Neural-network predictions for possibly hypothetical materials (not first-principles results):

compound	space group	theory	work function φ [eV]
(01-1) Sr26Sb13As2P4 surface	No. 2	ML-r2SCAN	3.06
(211) Nb6PdAg surface	No. 200	ML-r2SCAN	3.96
(102) W2MnGa surface	No. 123	ML-r2SCAN	4.75
(100) ScRh2Al surface	No. 225	ML-r2SCAN	3.58